According to ML-HSE06 with spin-orbit coupling where it matters, averaged at 300 K, over all directions, Li3LuP2 (P-3m1, No. 164) has an average hole effective mass (HSE06) of 0.308 mₑ.
At the ML-r²SCAN+U level, Ba3Mn2S8 (P1, No. 1) shows an electron band mass of 2.12 mₑ.
At the ML-r²SCAN with HSE06's shift level, HfAlZrOxNy glass (Hf:Al:Zr = 71:19:10, O:N = 30:70) (remark: a learned potential made the glass; this method failed a lab check) shows an estimated E_Tauc of 3.02 eV.
According to ML-HSE06 hybrid DFT, Sr6InAl(BO3)6 (R-3) has an optical permittivity ε_opt of 2.95.
At the ML-HSE06 hybrid DFT level, the (010) face of SrIn4O7 (Pmn2_1, No. 31) (from the bulk band edges) shows a VBM depth below vacuum of 7.16 eV.
At the ML-r²SCAN+U level, the (2-1-13) face of MnSnF6 (R-3, No. 148) (from the bulk band edges) shows a VBM depth below vacuum of 8.18 eV.
According to ML-r²SCAN+rVV10, the (001) face of anti-K2NiF4-type Ca4P2O has a γ_surf of 0.75 J/m2.
According to ML-r2SCAN meta-GGA, Ta0.77Y0.14Al0.09O2.27 glass (remark: a learned potential made the glass) has a static dielectric constant ε_0 of 17.3.
According to ML-HSE06 hybrid DFT, the H interstitial in BaSn2O5 (Cmcm, No. 63) (remark: further charges may be stable) has a trap level E_t − E_v (0/+) of 3.14 eV.
According to ML-r²SCAN with HSE06's shift, Al0.55Y0.33Zr0.12O1.56 glass (remark: a learned potential made the glass; this method failed a lab check) has an estimated E_Tauc of 5.64 eV.
At the ML-r2SCAN meta-GGA level, PrOs (Pnma) shows an intraband plasma frequency of 2.78 eV.
At the ML-r²SCAN+rVV10 level, YIr2 (111) on top of WB2 (0001) (remark: this method failed a lab check) shows a work of separation of 4.88 J/m2.
According to ML-r²SCAN on a learned potential's paths, Zn migration by the vacancy mechanism in TaZn2 (P63/mmc) (path: the easiest) has a barrier height for migration of 0.69 eV.
At the ML-r²SCAN+rVV10 with HSE06 band edges level, interstitial Cl in WO2Cl2 (Pmc2_1, No. 26) (remark: further charges may be stable) shows a trap level E_t − E_v (-/0) of 2.57 eV.
According to ML-r2SCAN meta-GGA, amorphous hafnium germanium oxide (Ge/(Hf+Ge) = 0.12) (remark: a learned potential made the glass) has a static dielectric constant ε_0 of 17.6.
At the ML-r²SCAN+rVV10 level, Fm-3m Pd(110) on P63/mcm Sc5Ge3(10-10) (remark: this method failed a lab check) shows a work of separation of 4.75 J/m2.
According to ML-r²SCAN+U, Ba12Mn8OsRu3O36 (R-3) has an E_form of -2.42 eV per atom.
At the ML-r2SCAN meta-GGA level, Ag2BiAsS4 (R3, No. 146) shows an E_form of -0.21 eV per atom.
According to an ML model of a learned potential, Ga0.08Ge0.08S0.84 glass has a mass density of 2.28 g/cm^3.
According to ML-r2SCAN meta-GGA, a dilute Mn solute in Ta (Im-3m, No. 229) has a solution energy relative to the elemental solute of 0.27 eV.
At the ML-r²SCAN+rVV10 level, monolayer GaSe on PtTe shows an unrelaxed work of separation W_sep of 0.28 J/m2.
At the ML-r²SCAN with HSE06 band edges level, a film of Y5Si3 on GaN (10-10) (remark: this method failed a lab check) shows an n-type Schottky barrier height of 0.85 eV.
At the ML-HSE06 hybrid DFT level, AgZnAlTe3 (C222_1, No. 20) shows an estimated bandgap energy of 2.03 eV.
At the ML-r²SCAN+rVV10 level, LaSn3 (100) on top of Ba2NF (01-12), lattice match 3 (remark: this method failed a lab check) shows a work of separation of 0.92 J/m2.